| formula | functional | remark | hole barrier from the first layer into the second [eV] |
|---|---|---|---|
| junction between β-(AlxGa1−x)2O3 (x = 0.375) and β-Al0.25In0.25Ga1.5O3 on β-Al1.25Ga0.75O3(010) | an ML model of a dielectric-dependent hybrid+SOC | this method failed a lab check | -0.05 |